A fitted model's guesses for materials that may not exist.

trigonal AcAlWO6 in P-31c, (0001) surface | ML-RPBE | DFT-RPBE adsorption energy E_ads of Cl 0.43 eV
hexagonal CaIn2As2 in P6_3/mmc, (21-30) surface | an ML model of the study of adsorption in HSE06 (starting from r2SCAN+rVV10's structures) | ΔE_S* (HSE06) -0.59 eV
Hf3Ir13 in Amm2, (111) surface | ML-RPBE | DFT-RPBE adsorption energy E_ads of S -2.35 eV
rhombohedral Nb3Cr3Si2 in R32, (10-11) surface | ML-r²SCAN | ΔE_H* (r2SCAN) -1.18 eV
FrAgS3 in C2/c, (101) surface | an ML model of the study of adsorption in HSE06+D4 (starting from r2SCAN's structures) | HSE06+D4 adsorption energy of hydrogen 0.38 eV
orthorhombic Hf2ZrMn in Cmcm, (010) surface | ML-RPBE | DFT-RPBE adsorption energy E_ads of H -0.82 eV
orthorhombic FeCuZn4 in Cmmm, (001) surface | ML-r²SCAN | ΔE_H* (r2SCAN) -0.26 eV
monoclinic Co4GeO3 in P2_1/m, (101) surface | ML-r²SCAN | ΔE_H* (r2SCAN) -0.38 eV
cubic CuIr2S4 in Fd-3m, (111) surface | an ML model of the study of adsorption in HSE06 (starting from r2SCAN's structures) | ΔE_ads(NH3) at the HSE06 level -1.31 eV
orthorhombic MnRhAs2 in Pmn2_1, (110) surface | ML-r²SCAN | ΔE_H* (r2SCAN) -0.18 eV
orthorhombic CoNiHg2 in Pmn2_1, (101) surface | ML-RPBE | DFT-RPBE adsorption energy E_ads of H -0.13 eV
trigonal Sc3HfZn8 in P3m1, (01-12) surface | an ML model of the study of adsorption in HSE06+D4 (starting from r2SCAN's structures) | HSE06+D4 adsorption energy of hydrogen -1.03 eV
cubic ZrAl2 in Fd-3m, (111) surface | ML-RPBE | OH adsorption energy using the revised PBE functional of Hammer, Hansen and Nørskov -1.47 eV
monoclinic Sr2Ag2IrO6 in C2/m, (201) surface | ML-RPBE | DFT-RPBE adsorption energy E_ads of H -1.16 eV
Ho4Ta4CuS11 in Cmmm, (010) surface | ML-BEEF-vdW, on RPBE's structures | ΔE_OH* (BEEF-vdW) -1.31 eV
tetragonal FeNiAl in P4/nmm, (110) surface | ML-RPBE | DFT-RPBE adsorption energy E_ads of H -0.44 eV